# Neural-network predictions for known or invented materials (not calculations)

crystal & symmetry & theory & result \\
\hline
Hf8Zr21Ti3C32 & P2_1/m, No. 11 & ML-DFT-PBEsol & mass per unit volume 8.08 g/cm^3 \\
Mg2Sc16Al2Ga3Ru & P4/mmm & ML-DFT-r2SCAN & ε2 at 0.75 eV excluding the intraband (Drude) term 46.2 \\
C14H34B18CoOSe4 & P1, No. 1 & ML-r2SCAN+rVV10 & splitting between the top valence band and the next same-spin band 0.268 eV \\
Ta2Cu3Ni4Ag3Rh4 & P6_3/mmc, No. 194 & ML-DFT-r2SCAN & 44 component of the elastic stiffness tensor in Voigt notation 53.6 GPa \\
BaGaPO & P6_3mc, No. 186 & ML-r2SCAN + spin-orbit coupling & r2SCAN+SOC band gap 1.84 eV \\
Cs2SrThSe4 & P2/m & ML-DFT-HSE06 & predicted Eg (with SOC) 2.53 eV \\
Rb2AgAcCl6 & Fm-3m, No. 225 & ML-r2SCAN+rVV10 & 12 component of the elastic stiffness tensor in Voigt notation 15 GPa \\
AlZn12Fe4Cu2Ag2 & Cmmm & ML-DFT-r2SCAN & √⟨v_F²⟩ 4.54 ×10⁵ m/s \\